## amorphous SiO<sub>2</sub>/HfO<sub>2</sub> interface modified by an oxide layer of 50 at.% Tc and 50 at.% Y on a cation basis
ML-DFT-r2SCAN results
remark: a learned potential made the glass; this method failed a lab check; the HfO2 is largely crystalline
ΔV<sub>T</sub>: -0.296 V

## amorphous SiO<sub>2</sub>/HfO<sub>2</sub> interface modified by an oxide layer of 50 at.% Ta and 50 at.% V on a cation basis
ML-DFT-r2SCAN results
remark: a learned potential made the glass; this method failed a lab check; the HfO2 is largely crystalline
ΔV<sub>T</sub>: -0.288 V

## amorphous SiO<sub>2</sub>/HfO<sub>2</sub> interface modified by an oxide layer of 75 at.% Gd and 25 at.% Bi on a cation basis
ML-DFT-r2SCAN results
remark: a learned potential made the glass; this method failed a lab check; the HfO2 is largely crystalline
ΔV<sub>T</sub>: -0.570 V

## amorphous SiO<sub>2</sub>/HfO<sub>2</sub> interface modified by an oxide layer of 50 at.% Ac and 50 at.% Ta on a cation basis
ML-DFT-r2SCAN results
remark: a learned potential made the glass; this method failed a lab check; the HfO2 is largely crystalline
ΔV<sub>T</sub>: -0.376 V

## amorphous SiO<sub>2</sub>/HfO<sub>2</sub> interface modified by an oxide layer of 75 at.% Tb and 25 at.% Tc on a cation basis
ML-DFT-r2SCAN results
remark: a learned potential made the glass; this method failed a lab check; the HfO2 is largely crystalline
ΔV<sub>T</sub>: -0.350 V

## amorphous SiO<sub>2</sub>/HfO<sub>2</sub> interface modified by an oxide layer of 75 at.% Ta and 25 at.% B on a cation basis
ML-DFT-r2SCAN results
remark: a learned potential made the glass; this method failed a lab check; the HfO2 is largely crystalline
ΔV<sub>T</sub>: -0.211 V

## amorphous SiO<sub>2</sub>/HfO<sub>2</sub> interface modified by an oxide layer of 50 at.% Al and 50 at.% Y on a cation basis
ML-DFT-r2SCAN results
remark: a learned potential made the glass; this method failed a lab check; the HfO2 is largely crystalline
ΔV<sub>T</sub>: -0.171 V

## amorphous SiO2/HfO2 with an oxide layer of 50% Dy and 50% Y
ML-DFT-r2SCAN results
remark: a learned potential made the glass; this method failed a lab check; the HfO2 is largely crystalline
ΔV<sub>T</sub>: -0.390 V

## amorphous SiO<sub>2</sub>/HfO<sub>2</sub> interface modified by an oxide layer of 75 at.% W and 25 at.% Ba on a cation basis
ML-DFT-r2SCAN results
remark: a learned potential made the glass; this method failed a lab check; the HfO2 is largely crystalline
ΔV<sub>T</sub>: -0.631 V

## amorphous SiO2/HfO2 with an oxide layer of 75% Ce and 25% Mo
ML-DFT-r2SCAN results
remark: a learned potential made the glass; this method failed a lab check; the HfO2 is largely crystalline
ΔV<sub>T</sub>: -0.474 V

## amorphous SiO<sub>2</sub>/HfO<sub>2</sub> interface modified by an oxide layer of 50 at.% Al and 50 at.% Sm on a cation basis
ML-DFT-r2SCAN results
remark: a learned potential made the glass; this method failed a lab check; the HfO2 is largely crystalline
ΔV<sub>T</sub>: -0.253 V

## amorphous SiO<sub>2</sub>/HfO<sub>2</sub> interface modified by an oxide layer of 75 at.% Gd and 25 at.% Mg on a cation basis
ML-DFT-r2SCAN results
remark: a learned potential made the glass; this method failed a lab check; the HfO2 is largely crystalline
ΔV<sub>T</sub>: -0.439 V

## amorphous SiO<sub>2</sub>/HfO<sub>2</sub> interface modified by an oxide layer of 75 at.% Ge and 25 at.% Pm on a cation basis
ML-DFT-r2SCAN results
remark: a learned potential made the glass; this method failed a lab check; the HfO2 is largely crystalline
ΔV<sub>T</sub>: -0.183 V

## amorphous SiO<sub>2</sub>/HfO<sub>2</sub> stack with an oxide layer whose cations are 50% radium and 50% zirconium at a combined areal density of 10.9×10¹⁴ cm⁻²
ML-DFT-r2SCAN results
remark: a learned potential made the glass; this method failed a lab check; the HfO2 is largely crystalline
ΔV<sub>T</sub>: -0.739 V

## amorphous SiO<sub>2</sub>/HfO<sub>2</sub> interface modified by an oxide layer of 75 at.% Lu and 25 at.% Ta on a cation basis
ML-DFT-r2SCAN results
remark: a learned potential made the glass; this method failed a lab check; the HfO2 is largely crystalline
ΔV<sub>T</sub>: -0.140 V

## amorphous SiO<sub>2</sub>/HfO<sub>2</sub> interface modified by an oxide layer of 50 at.% La and 50 at.% Yb on a cation basis
ML-DFT-r2SCAN results
remark: a learned potential made the glass; this method failed a lab check; the HfO2 is largely crystalline
ΔV<sub>T</sub>: -0.468 V

## amorphous SiO<sub>2</sub>/HfO<sub>2</sub> with a dipole layer of Nb oxide
ML-DFT-r2SCAN results
remark: a learned potential made the glass; this method failed a lab check; the HfO2 is largely crystalline
ΔV<sub>T</sub>: -0.238 V

## amorphous SiO<sub>2</sub>/HfO<sub>2</sub> interface modified by an oxide layer of 75 at.% Ge and 25 at.% C on a cation basis
ML-DFT-r2SCAN results
remark: a learned potential made the glass; this method failed a lab check; the HfO2 is largely crystalline
ΔV<sub>T</sub>: -0.186 V

## amorphous SiO2/HfO2 with an oxide layer of 50% Ta and 50% In
ML-DFT-r2SCAN results
remark: a learned potential made the glass; this method failed a lab check; the HfO2 is largely crystalline
ΔV<sub>T</sub>: -0.124 V

## amorphous SiO<sub>2</sub>/HfO<sub>2</sub> interface modified by an oxide layer of 75 at.% Tl and 25 at.% Mg on a cation basis
ML-DFT-r2SCAN results
remark: a learned potential made the glass; this method failed a lab check; the HfO2 is largely crystalline
ΔV<sub>T</sub>: -1.049 V

## amorphous SiO2/HfO2 with an oxide layer of 75% In and 25% Po
ML-DFT-r2SCAN results
remark: a learned potential made the glass; this method failed a lab check; the HfO2 is largely crystalline
ΔV<sub>T</sub>: -0.438 V

## amorphous SiO2/HfO2 with an oxide layer of 50% Ag and 50% V, at 10.9×10¹⁴ cations/cm²
ML-DFT-r2SCAN results
remark: a learned potential made the glass; this method failed a lab check; the HfO2 is largely crystalline
ΔV<sub>T</sub>: -0.616 V

## amorphous SiO<sub>2</sub>/HfO<sub>2</sub> interface modified by an oxide layer of 75 at.% Ce and 25 at.% Ge on a cation basis
ML-DFT-r2SCAN results
remark: a learned potential made the glass; this method failed a lab check; the HfO2 is largely crystalline
ΔV<sub>T</sub>: -0.467 V

## amorphous SiO<sub>2</sub>/HfO<sub>2</sub> interface modified by an oxide layer of 75 at.% Nb and 25 at.% Tl on a cation basis
ML-DFT-r2SCAN results
remark: a learned potential made the glass; this method failed a lab check; the HfO2 is largely crystalline
ΔV<sub>T</sub>: -0.426 V